ML estimates for known or invented materials

HO8RbTa2Zn2 in P-1 | ML-r2SCAN meta-GGA (remark: without LO-TO splitting) | top optical phonon: 3285 cm⁻¹
Sm2MgSnO6 (samarium magnesium tin oxide) in P21/c | ML-r2SCAN meta-GGA (remark: without LO-TO splitting) | top optical phonon: 655 cm⁻¹
BClO4·H2O in C2/c | ML-r2SCAN meta-GGA (remark: without LO-TO splitting) | top optical phonon: 3717 cm⁻¹
FeF4 (iron tetrafluoride) in Fdd2 | ML-r2SCAN meta-GGA (remark: without LO-TO splitting) | top optical phonon: 726 cm⁻¹
Li4Al3Zn4CuSi4Te16 in I-4 | ML-r²SCAN+rVV10 (remark: without LO-TO splitting) | top optical phonon: 433 cm⁻¹
Ba3GeSe5 in I4/mcm | ML-r²SCAN+rVV10 (remark: without LO-TO splitting) | top optical phonon: 302 cm⁻¹
GaMg2O12PRb2V2 in C2/c | ML-r2SCAN meta-GGA (remark: without LO-TO splitting) | top optical phonon: 1064 cm⁻¹
Al2B3Nb4 in P-6 | ML-r2SCAN meta-GGA (remark: without LO-TO splitting) | top optical phonon: 640 cm⁻¹
VOF3 (vanadium oxytrifluoride) in P212121 | ML-r2SCAN meta-GGA (remark: without LO-TO splitting) | top optical phonon: 1043 cm⁻¹
Cu3Cr8SnTe16 (copper chromium tin telluride) in P-62c | ML-r2SCAN meta-GGA (remark: without LO-TO splitting) | top optical phonon: 240 cm⁻¹
Ca5O4Se4Te12Zn15 in P-1 | ML-r²SCAN+rVV10 (remark: without LO-TO splitting) | top optical phonon: 542 cm⁻¹
ordered Hf0.5Ti0.5O2 in P-1 | ML-r2SCAN meta-GGA (remark: without LO-TO splitting) | top optical phonon: 813 cm⁻¹
Cs3VSe4 (cesium vanadium selenide) in I-43m | ML-r2SCAN meta-GGA (remark: without LO-TO splitting) | top optical phonon: 359 cm⁻¹
O8P2PtSr in C2/c | ML-r2SCAN meta-GGA (remark: without LO-TO splitting) | top optical phonon: 1198 cm⁻¹
ScZrF7 (scandium zirconium fluoride) in P21 | ML-r²SCAN+rVV10 (remark: without LO-TO splitting) | top optical phonon: 674 cm⁻¹
D8m pentavanadium trisilicide | ML-r2SCAN meta-GGA (remark: without LO-TO splitting) | top optical phonon: 521 cm⁻¹
AlBaFGe in P4/nmm | ML-r2SCAN meta-GGA (remark: without LO-TO splitting) | top optical phonon: 328 cm⁻¹
CaBi2Ga2O7 in C2 | ML-r2SCAN meta-GGA (remark: without LO-TO splitting) | top optical phonon: 752 cm⁻¹
intermetallic BaTi2 in P6/mmm | ML-r2SCAN meta-GGA (remark: without LO-TO splitting) | top optical phonon: 229 cm⁻¹
AsGaMgTe in Pna21 | ML-r²SCAN+rVV10 (remark: without LO-TO splitting) | top optical phonon: 295 cm⁻¹
K3Zn2NiF9 in P-3m1 | ML-r²SCAN+U (remark: without LO-TO splitting) | top optical phonon: 531 cm⁻¹
AcAlFLiO3 in Cc | ML-r2SCAN meta-GGA (remark: without LO-TO splitting) | top optical phonon: 780 cm⁻¹
CaSe2O5 (calcium diselenite) in Fmm2 | ML-r²SCAN+rVV10 (remark: without LO-TO splitting) | top optical phonon: 885 cm⁻¹
Ti2Zn3Sn9O25 in Imma | ML-r2SCAN meta-GGA (remark: without LO-TO splitting) | top optical phonon: 758 cm⁻¹